## ZrAg3W9N6 (C2/m)
ML-r2SCAN+rVV10 results
R(550 nm): 51 %